The numbers that follow are not calculations or measurements: all are machine-learned estimates of what the specified method would give. Some random noise has been added.

Our ML-predicted DFT-HSE06 estimate of the binding energy Eb for neutral defects (> 0 is attractive) for an antimony–iron defect pair (Sb_O–Feᵢ) in alpha-Al₂O₃ is 4.0 eV.
Note on Co on Sn's site next to Mo on Sn's site in rutile SnO2 (P42/mnm): binding energy (positive if they attract) (between neutral defects) with ML-predicted DFT-HSE06 is about 1.18 eV.
Q: What is the ML-predicted DFT-HSE06 E_bind for neutral defects (isolated defects minus complex) for Ga on In's site next to H on P's site in zinc-blende InP (F-43m)? A: 0.26 eV.
The ML-predicted DFT-HSE06 functional places the E_b (neutral defects, > 0 is attractive) for the vacancy-carbon pair (V_Al–C_O) in rhombohedral lanthanum aluminium oxide at 2.7 eV.
We consider the Ti-C pair (Ti_Al–C_i) in aluminum arsenide AlAs, for which the ML-predicted DFT-HSE06 complex binding energy for neutral defects (energy cost of separating the pair) is 2.4 eV.
The value we adopt for the ML-predicted DFT-HSE06 association energy (energy cost of separating the pair) for neutral defects of a phosphorus–nitrogen defect pair (P_Se–N_i) in 2H-WSe2 is 1.4 eV.
In the case of Ba on Si's site next to Y on Si's site in 4H-SiC (P63mc), the binding energy (positive if they attract) (between neutral defects) from ML-predicted DFT-HSE06 is about 0.00 eV.
Applied to the Mnᵢ–Alᵢ pair in cubic Y₂O₃, ML-predicted DFT-HSE06 gives the binding energy E_b for neutral pair from neutral constituents (positive = bound) as 1.04 eV.
Note that the ML-predicted DFT-HSE06 Eb (neutral defects, positive if bound) for a chromium–tungsten defect pair (Cr_N–W_i) in sinoite (Si2N2O) is 4.15 eV.
For single-layer MoS2 with nickel occupying one Mo site sitting right next to an added cobalt atom on top of the layer, we find the ML-predicted DFT-HSE06 defect-pair binding energy (all species neutral, positive for attraction) to be 3.3 eV.
Next is Se on N's site next to vanadium on Ga's site in wurtzite GaN (P63mc), where ML-predicted DFT-HSE06 puts the binding energy (positive if they attract) (between neutral defects) at about -0.01 eV.
Here the binding energy of the complex (energy cost of separating the pair) for neutral pair from neutral constituents for Cr on Al's site next to S on O's site in theta-Al2O3 (C2/m) is given by ML-predicted DFT-HSE06 as 1.19 eV.
Using ML-predicted DFT-HSE06, we find that the binding energy (positive if they attract) (between neutral defects) for a pair made of a nitrogen vacancy and aluminum-site palladium in AlN (aluminum nitride) is 3.1 eV.
What does ML-predicted DFT-HSE06 give for the binding energy (positive if they attract) (between neutral defects) of the Pt-Ta pair (Pt_Cd–Taᵢ) in cubic cadmium telluride? 2.6 eV.
Note that the ML-predicted DFT-HSE06 binding energy (positive if they attract) (between neutral defects) for a defect pair of N-site Sb and N-site Br in alpha-GaN is about 0.44 eV.
Here the binding energy Eb (neutral pair from neutral constituents, > 0 is attractive) for the V(Al)–W(Al) complex in rhombohedral lanthanum aluminate is given by ML-predicted DFT-HSE06 as 2.79 eV.
Based on ML-predicted DFT-HSE06, the binding energy of the complex for neutral defects (positive means attraction) for Re on Sn's site next to Si on O's site in rutile SnO2 (P42/mnm) is estimated at about -0.4 eV.
